Surrogate-model predictions

formula	functional	remark	result
CrB-type TaB(010) on tetragonal CdGeAs₂(110)	estimated r2SCAN+rVV10	this method failed a lab check: work of separation	work of interfacial separation 3.36 J m-2
P4/mmm MnIr(110) on Cmcm TiSi2(010)	estimated r2SCAN+rVV10	-	work of interfacial separation 4.23 J m-2
cubic Yb(111) on fergusonite GdNbO₄(221̄)	estimated r2SCAN+rVV10	this method failed a lab check: work of separation	work of interfacial separation 1.64 J m-2
CuAu(101) on Si2N2O(010) (sinoite structure)	estimated r2SCAN+rVV10	this method failed its lab check	work of separation (WoS) 1.4 J m-2
hexagonal Re(101̄1) on C15 LuIr₂(100)	estimated r2SCAN+rVV10	-	work of interfacial separation 4.8 J m-2
cubic Cu₃TaS₄(110) on cubic Na₂Se(110)	estimated r2SCAN+rVV10	-	work of interfacial separation 0.71 J m-2
Pm-3m CoAl(111) on R-3m Th3N4(01-15)	estimated r2SCAN+rVV10	this method failed a lab check: work of separation	work of interfacial separation 2.83 J m-2
cubic AlAs(110) on tetragonal MgSiAs₂(001)	estimated r2SCAN+rVV10	-	work of interfacial separation 1.18 J m-2
TiSi₂(001) (Cmcm) on tetragonal Nb₃Si₂(100)	estimated r2SCAN+rVV10	-	work of interfacial separation 3.97 J m-2
tetragonal Zr₃GeO₈(001) on rhombohedral InF₃(101̄4)	estimated r2SCAN+rVV10	-	work of interfacial separation 1.77 J m-2
hexagonal LiPd(101̄1) on fcc Au(111)	estimated r2SCAN+rVV10	-	work of interfacial separation 2.45 J m-2
P3121 Se(10-10) on Fm-3m K2O(111)	estimated r2SCAN+rVV10	-	work of interfacial separation 0.41 J m-2
CrB-type VB(111)/K(110) interface	estimated r2SCAN+rVV10	this method has passed no lab check, and failed one on pairs that react	work of separation (WoS) 1.09 J m-2
1T'-MoTe₂(001) on fcc Pd(111)	estimated r2SCAN+rVV10	-	work of interfacial separation 1.85 J m-2
cubic BaMoO₃(110) on TiSi₂(021) (Cmcm)	estimated r2SCAN+rVV10	-	work of interfacial separation 1.36 J m-2
tetragonal Mo₂B(211) on tetragonal CuAu(101)	estimated r2SCAN+rVV10	-	work of interfacial separation 3.35 J m-2